Estimates for ideal, clean interfaces

We ran ML-r²SCAN+rVV10 on L21 Co2MnAl (111)/hexagonal InGaO3 (10-12) (remark: this method failed a lab check: work of separation) and found that its ideal work of separation is 2.7 J/m2.
We ran ML-r²SCAN+rVV10 on hexagonal MoTe2 (0001)/zinc-blende ZnTe (110) and found that its ideal work of separation is 0.2 J/m2.
When L12 ThRh3 (100)/hexagonal MnBi (10-10) is calculated with ML-r²SCAN+rVV10, the ideal work of separation is 3.5 J/m2.
When cubic NbO (100)/orthorhombic In4Se3 (010) is calculated with ML-r²SCAN+rVV10 (remark: this method failed a lab check: work of separation), the ideal work of separation is 1.1 J/m2.
When D03 LaMg3 (110)/hexagonal ZrB2 (10-11) is calculated with ML-r²SCAN+rVV10, the ideal work of separation is 2.5 J/m2.
We ran ML-r²SCAN+rVV10 on Au (001) in contact with Li3PO4 (010) (lithiophosphate structure) (remark: this method failed a lab check: a work of adhesion's change between two substrates) and found that its ideal work of separation is 0.6 J/m2.
We ran ML-r²SCAN+rVV10 on cubic RuAl (100)/cubic Fe (110) and found that its ideal work of separation is 4.9 J/m2.
When double perovskite Ca3WO6 (010)/tetragonal Si3Ge (112) [diamond structure (110)] is calculated with ML-r²SCAN+rVV10, the ideal work of separation is 1.9 J/m2.
When tetragonal K2MgH4 (001)/stannite Cu2CdSnTe4 (001) is calculated with ML-r²SCAN+rVV10, the ideal work of separation is 0.5 J/m2.
When Pnma LaBO3(101) on Pm-3m K3AuO(100) is calculated with ML-r²SCAN+rVV10, the ideal work of separation is 0.6 J/m2.
We ran ML-r²SCAN+rVV10 on cubic Laves phase NdPt2 (111)/tetragonal MoO2 (100) and found that its ideal work of separation is 2.8 J/m2.
When B2 TbMg (110)/orthorhombic Ca3SiO (100) is calculated with ML-r²SCAN+rVV10 (remark: this method failed a lab check: work of separation), the ideal work of separation is 1 J/m2.
When rhombohedral Pt2Te3 (0001)/cubic ScPd3 (100) is calculated with ML-r²SCAN+rVV10, the ideal work of separation is 1.8 J/m2.
When rock-salt PaN (100)/cubic TaC (100) is calculated with ML-r²SCAN+rVV10, the ideal work of separation is 2.1 J/m2.
When tetragonal Ta3B2 (110)/cubic Nb3Pt (110) is calculated with ML-r²SCAN+rVV10, the ideal work of separation is 5.4 J/m2.
We ran ML-r²SCAN+rVV10 on D88 Ti5Si3 (10-10)/cubic ThN (110) and found that its ideal work of separation is 3 J/m2.
We ran ML-r²SCAN+rVV10 on CsCl-type YbIn (110)/skutterudite IrSb3 (110) (remark: this method failed a lab check: work of separation) and found that its ideal work of separation is 2 J/m2.
When Pm-3m ZrRh3(110) on P-3m1 SiTe2(10-10) is calculated with ML-r²SCAN+rVV10, the ideal work of separation is 3.3 J/m2.
We ran ML-r²SCAN+rVV10 on cubic Fe4N (100)/body-centered tetragonal In (001) and found that its ideal work of separation is 2.6 J/m2.
We ran ML-r²SCAN+rVV10 on I41/a CaWO4(112) on C2221 Y3TaO7(110) and found that its ideal work of separation is 2.1 J/m2.
When α-Pt2Si (101)/orthorhombic Y4C5 (100) is calculated with ML-r²SCAN+rVV10, the ideal work of separation is 2.1 J/m2.
When Pnma NiSi(011) on C2/m HgCdO2(11-1) is calculated with ML-r²SCAN+rVV10 (remark: this method failed a lab check: work of separation), the ideal work of separation is 2.4 J/m2.
We ran ML-r²SCAN+rVV10 on cubic ScPd3 (110)/monoclinic Ti8Se3 (001) and found that its ideal work of separation is 3.4 J/m2.
We ran ML-r²SCAN+rVV10 on hexagonal Ti2GaC (0001)/cubic BN (111)A (remark: this method failed a lab check: work of separation) and found that its ideal work of separation is 4.6 J/m2.
We ran ML-r²SCAN+rVV10 on tetragonal V8N (100)/vacancy-ordered double perovskite Cs2ZrCl6 (110) (remark: this method failed a lab check: work of separation) and found that its ideal work of separation is 0.8 J/m2.
We ran ML-r²SCAN+rVV10 on hexagonal MoSe2 (0001)/rhombohedral Sb2Te3 (0001) and found that its ideal work of separation is 0.3 J/m2.
We ran ML-r²SCAN+rVV10 on hexagonal Dy (0001)/orthorhombic Y4C5 (010) and found that its ideal work of separation is 3 J/m2.
When tetragonal CoPt (001)/L21 Co2FeAl (100) is calculated with ML-r²SCAN+rVV10, the ideal work of separation is 4.3 J/m2.
We ran ML-r²SCAN+rVV10 on B27-TiB (210)/orthorhombic Y3GaO6 (110) (remark: this method failed a lab check: work of separation) and found that its ideal work of separation is 1.4 J/m2.
We ran ML-r²SCAN+rVV10 on monoclinic Lu2WO6 (101)/rhombohedral AlF3 (01-12) and found that its ideal work of separation is 1.4 J/m2.
We ran ML-r²SCAN+rVV10 on bcc Nb (100)/cubic YZn (111) and found that its ideal work of separation is 3 J/m2.
When orthorhombic ZrPtGe (001)/hexagonal YCu5 (0001) is calculated with ML-r²SCAN+rVV10, the ideal work of separation is 3.3 J/m2.